Surrogate-model predictions for possibly hypothetical materials (not first-principles results).

We ran ML-DFT-r2SCAN on Sn3Ge (space group R-3c) and found that its resistivity × MFP, worst axis is 104 ×10⁻¹⁶ Ω m².

We ran ML-DFT-r2SCAN on Sr2Rh3PdSi4 (space group P4/nmm) and found that its resistivity × MFP, worst axis is 38.0 ×10⁻¹⁶ Ω m².

We ran ML-DFT-r2SCAN on Y12CuNi9Ir (space group C2/m, #12) and found that its resistivity × MFP, worst axis is 23.4 ×10⁻¹⁶ Ω m².

When Pr2NiAu3Al4 (space group P-4m2) is calculated with ML-DFT-r2SCAN, the resistivity × MFP, worst axis is 28.1 ×10⁻¹⁶ Ω m².

When CuMnSiS4 (space group Imma, #74) is calculated with ML-DFT-r2SCAN, the resistivity × MFP, worst axis is 72 ×10⁻¹⁶ Ω m².

We ran ML-DFT-r2SCAN on YNi2RhGa4 (space group R-3m, #166) and found that its resistivity × MFP, worst axis is 32.1 ×10⁻¹⁶ Ω m².

We ran ML-DFT-r2SCAN on SrCu2Ga (space group R-3m, #166) and found that its resistivity × MFP, worst axis is 54 ×10⁻¹⁶ Ω m².

We ran ML-DFT-r2SCAN on Hf2CrN (space group Cmcm, #63) and found that its resistivity × MFP, worst axis is 57 ×10⁻¹⁶ Ω m².

When Ti4CuGa3 (space group Pmm2, #25) is calculated with ML-DFT-r2SCAN, the resistivity × MFP, worst axis is 34.5 ×10⁻¹⁶ Ω m².

When ordered Nb7W0.5Mo0.5 (space group Cmmm, #65) is calculated with ML-DFT-r2SCAN, the resistivity × MFP, worst axis is 7.5 ×10⁻¹⁶ Ω m².

We ran ML-DFT-r2SCAN on BaCaGa (space group C2/m, #12) and found that its resistivity × MFP, worst axis is 45.4 ×10⁻¹⁶ Ω m².

We ran ML-DFT-r2SCAN on Zr3Ta4Mn8Ga (space group P1, #1) and found that its resistivity × MFP, worst axis is 51 ×10⁻¹⁶ Ω m².

When NbNi2Zn (space group P4/mmm, #123) is calculated with ML-DFT-r2SCAN, the resistivity × MFP, worst axis is 10.6 ×10⁻¹⁶ Ω m².

We ran ML-DFT-r2SCAN on GdCu2P2 (space group I4/mmm, #139) and found that its resistivity × MFP, worst axis is 24.6 ×10⁻¹⁶ Ω m².

When YNi2P (space group Pnma) is calculated with ML-DFT-r2SCAN, the resistivity × MFP, worst axis is 41.7 ×10⁻¹⁶ Ω m².

We ran ML-DFT-r2SCAN on MnCo6Al5 (space group Cmmm) and found that its resistivity × MFP, worst axis is 39.6 ×10⁻¹⁶ Ω m².